Estimated by a model fitted to DFT

monoclinic HfO<sub>2</sub>, Cu–W defect pair (Cu<sub>i</sub>–W<sub>Hf</sub>)
functional: surrogate HSE06
binding energy for W<sub>Hf</sub><sup>×</sup> + Cu<sub>i</sub>′ -> (W<sub>Hf</sub>-Cu<sub>i</sub>)′ (energy cost of separating the pair): 0.8 eV